The following values are all machine-learning estimates of the named functional's results, rather than calculations or measurements. Some random noise has been added.

Result for the NiAl(110)/Si-ended FeSi-type CoSi(111) stack with 10.6 O atoms per square nanometre between the layers (remark: this method has passed no lab check, and failed one on pairs that react), ML-r2SCAN+rVV10 level, separation energy per unit area (after relaxation, impurity kept on the side that minimizes the energy): 1.6 J/m2.
The short answer is that the ML-r2SCAN+rVV10 work of separation (relaxed, with the impurity staying on whichever surface gives the lower energy) for an interface holding F at 1.12 monolayer coverage between Bi(0001) and NiSi(210) (MnP structure) (remark: this method has passed no lab check, and failed one on pairs that react) is 0.42 J/m2.
The entry for Al2O3(11-20) (corundum structure) coated with Ni(001), with F at a dose of 9.8e14 cm^-2 at the boundary (remark: not checked against measurements) records the ML-r2SCAN impurity-modified work of separation as about 1.8 J/m2.
The ML-r2SCAN+rVV10 result for the work of separation (relaxed separated slabs minus the joined interface, per unit area, with the impurity on its preferred side) of the interface between Tl(0001) and ζ-Fe2N-type Mo2C(110) containing B at a coverage of 1.00 ML (remark: this method has passed no lab check, and failed one on pairs that react) is 1.54 J/m².
Method: ML-r2SCAN+rVV10; property: relaxed work of separation (cost per unit area of detaching the film, with the impurity on the more favourable face); structure: an interface holding O at 0.81 monolayer coverage between In(101) and Ti-ended Mn5Si3-type Ti5Si3(0001) (remark: this method has passed no lab check, and failed one on pairs that react); value: 0.92 J/m².
The relaxed work of separation (cost per unit area of detaching the film, with the impurity on the more favourable face) that ML-r2SCAN+rVV10 assigns to the Ag(111)/α-MoB-type MoB(112) boundary decorated with F at a coverage of 0.38 ML (remark: this method has passed no lab check, and failed one on pairs that react) is 1.2 J/m².
In the case of Os(0001) on B-ended TiB2(0001) (aluminium diboride structure) with 7.2 atoms of F per square nanometre between them (remark: not checked against measurements), the interfacial work of separation (both surfaces relaxed, impurity retained by the one that binds it more strongly) from ML-r2SCAN is 0.65 J/m².
Within ML-r2SCAN+rVV10, the work of separation (relaxed separated slabs minus the joined interface, per unit area, with the impurity on its preferred side) for Ni(111) bonded to rutile-type SnO2(100) with 1.3e15 Mg atoms per square centimetre in between (remark: this method failed a lab check: a work of adhesion's change between two substrates) comes to 2.61 J/m².
ML-r2SCAN puts the impurity-modified work of separation for Pd(111) on baddeleyite-type ZrO2(111) with 1.3e15 atoms/cm² of B between them (remark: not checked against measurements) at 1.1 J/m².
For the work of separation (relaxed, with the impurity staying on whichever surface gives the lower energy) for the TiN(001)/α-MoB-type WB(112) boundary decorated with an amount of Si equivalent to 0.22 ML (remark: this method has passed no lab check, and failed one on pairs that react), the ML-r2SCAN+rVV10 value is 1.00 J/m².
Note that the ML-r2SCAN work of separation after relaxation for the Ag(001)-on-ZrO2(100) (polar orthorhombic hafnia structure) interface carrying C at 8.7 atoms per nm² (remark: not checked against measurements) is 0.1 J/m².
With ML-r2SCAN, the relaxed work of separation (impurity left on the energetically preferred surface) for the RuAl(110)/ζ-Fe2N-type Mo2C(111) stack with C at a coverage of 0.54 ML between the layers (remark: not checked against measurements) is 3.27 J/m².
Modelling a layer of Au(001) on a substrate of rutile-type IrO2(110) with 1.11 ML of Mg sandwiched between them (remark: this method has passed no lab check, and failed one on pairs that react) with ML-r2SCAN+rVV10, one finds that the relaxed interfacial work of separation is 3.4 J/m².
The table lists the ML-r2SCAN+rVV10 relaxed film-substrate work of separation for an overlayer of Ir(001) on corundum-type Ga2O3(11-20) with 5.2e14 atoms/cm² of Cl at the buried interface (remark: this method failed a lab check: a work of adhesion's change between two substrates) as 0.7 J/m².
The relaxed work of separation that ML-r2SCAN+rVV10 assigns to the Au(001)/rutile-type IrO2(110) boundary decorated with S at 3/4 monolayer coverage (remark: this method has passed no lab check, and failed one on pairs that react) is 0.81 J/m².
ML-r2SCAN+rVV10 predicts the work of separation (relaxed separated slabs minus the joined interface, per unit area, with the impurity on its preferred side) for Al(001) in contact with ζ-Fe2N-type Mo2C(110) across an interface containing 6.7e14 O atoms per square centimetre (remark: this method has passed no lab check, and failed one on pairs that react) to be about 3.0 J/m2.
What does ML-r2SCAN give for the film-substrate work of separation (including relaxation, with the impurity remaining on the surface where it is more stable) of Sn(100) bonded to Nb-ended 211 MAX-type Nb2AlC(0001) with Cl at 1.10 monolayer coverage in between (remark: not checked against measurements)? 0.04 J/m2.
